formula; space group; system; functional; remark; result
lithium gallium aluminum oxide (Li3GaAl2O6); C2/m; -; ML-r²SCAN; -; effective mass of holes 2.31 m_e
Mg8TeSe7; F-43m; Se on the Mg site (Se_Mg); ML-r2SCAN with HSE06 band edges; further charges may be stable; ε(0/−) − E_v 2.09 eV
intermetallic Mn2NbCu3Ir3; F-43m; -; ML-r²SCAN; -; bulk elastic modulus 207 GPa
barium tantalum iron oxide (BaTa4Fe6O18); P4/mcc; -; ML-r2SCAN+U and HSE06; -; static dielectric constant 31.0
K2GaNdO4; Pbca; temperature: 300; ML-r²SCAN; -; κ_L (avg., isotopically pure, 300 K, r2SCAN-BTE) 1.37 W/(m K)
aluminum magnesium hafnium germanium oxide glass (Al0.42Mg0.27Hf0.22Ge0.09O1.52); -; -; ML-r²SCAN; a learned potential made the glass; low-frequency dielectric constant 11.4
Ga0.3125In0.6875As/Ga0.625Al0.375As, (110) orientation, at the in-plane lattice constant of GaAs; -; -; ML-HSE06+SOC; this method failed a lab check; conduction band offset (second layer relative to the first layer) 0.75 eV
magnesium mercury oxide (MgHgO2); R-3m; (10-14)-oriented surface; ML-r2SCAN+rVV10; -; ionisation energy 5.96 eV
C24H20N2O12; P-1; (-111)-oriented surface; ML-r²SCAN; -; surface formation energy 0.14 J m⁻²
Se-S-Ge-Sb glass (23 at.% S, 20 at.% Ge and 13 at.% Sb, balance Se); -; -; ML-r²SCAN; a learned potential made the glass; low-frequency dielectric constant 10.4
C6H12Cl2CuN4O3; P-1; -; ML-r2SCAN+rVV10; -; estimated energy gap 1.53 eV
GaAs0.375Sb0.625/Zn0.9375Mg0.0625Se on InP(001); -; -; ML-HSE06+SOC; this method failed a lab check; conduction band offset (second layer relative to the first layer) 0.02 eV